Output of a DFT surrogate (not simulated directly).

With ML-DFT-r2SCAN, we obtain for Al with P in solid solution (550 K) a grain boundary segregation free energy of -0.59 eV. Calculations on Al with Y in solid solution (850 K) with ML-DFT-r2SCAN yield a grain boundary segregation free energy of -0.90 eV. Calculations on Ni with Ir in solid solution (650 K) with ML-DFT-r2SCAN yield a grain boundary segregation free energy of -0.21 eV. Calculations on Na in Al at 750 K with ML-DFT-r2SCAN yield a grain boundary segregation free energy of -0.77 eV.